Compound & Space group & System & Theory & Remark & Result \\
\hline
monoclinic SbOP & P2$_{1}$/c & (11$\bar{1}$) surface & ML-r²SCAN & - & specific surface energy 0.13 J m-2 \\
InAs0.1875P0.3125Sb0.5/GaAs0.25Sb0.75 on GaSb(001) & - & - & ML-HSE06+SOC & this method failed a lab check & valence band lineup (InAs$_{0.1875}$P$_{0.3125}$Sb$_{0.5}$ measured from GaAs$_{0.25}$Sb$_{0.75}$) -0.16 eV \\